ML estimates.

Crystal  Space group  System  Theory  Remark  Result
tetragonal Cu2Ca2Sr  P4/mbm  -  ML-r2SCAN meta-GGA  -  modulus of rigidity 14.8 GPa
Re4OsC2  P63/mmc  -  ML-r²SCAN, quasi-harmonic to first order  -  mean linear thermal expansion coefficient at 300 K from r2SCAN 4.5 ppm/°C
YS contact to diamond(111)  -  -  ML-r²SCAN with HSE06 band edges  this method failed a lab check  n-type barrier height 4.24 eV
hexagonal Ti5In3Ge3Pt9  P6_3/mcm  -  ML-r²SCAN+rVV10  -  modulus of rigidity 61 GPa
BaLi3CaP3  C2/m  -  ML-HSE06 hybrid DFT  -  optical permittivity ε_opt 7.33
amorphous Ge40Ga11Te35Se14  -  -  ML-HSE06 hybrid DFT  a learned potential made the glass  estimated bandgap energy with band tails omitted 1.45 eV
monoclinic Sb5BiSe5  C2/m  -  ML-r2SCAN meta-GGA  -  electron-phonon resistivity at 300 K 78 μΩ-cm
monoclinic FeMg2SbO6  P2_1/m  -  ML-r2SCAN meta-GGA  -  static dielectric constant ε0 18.7
a-Si30.8Al8.7O32.1N28.4  -  -  ML-r²SCAN+rVV10  a learned potential made the glass  elastic modulus (E) 166 GPa
NaCaAs  P-62m  -  ML-r²SCAN+rVV10  -  average lattice thermal conductivity κL at 300 K without isotope scattering (Boltzmann transport equation, r2SCAN) 3.5 W/(m·K)
tetragonal TaO2(100)/calcium ferrite-type SrIn2O4(100) contact  -  -  ML-r²SCAN+rVV10 with HSE06 band edges  this method failed a lab check  n-type barrier height -0.14 eV
Sr2Ga3Sn  Fmmm  (110) surface  ML-r2SCAN meta-GGA  -  work function 3.55 eV
(1 1 1) orthorhombic TaSmB4 surface  Pbam  -  ML-r²SCAN+rVV10  -  work function 3.68 eV
cubic H4Bi3  I-43d  -  ML-r2SCAN meta-GGA  -  electron-phonon resistivity at 300 K 45.8 μΩ-cm
trigonal CsSbP2O8  P-3  substitutional nitrogen impurity at the oxygen site  ML-HSE06 hybrid DFT  further charges may be stable  transition level ε(1+/0) measured from the VBM 0.58 eV
CaSrSi  Pnma  -  ML-r2SCAN meta-GGA  without LO-TO splitting  top zone-centre optical mode 243 1/cm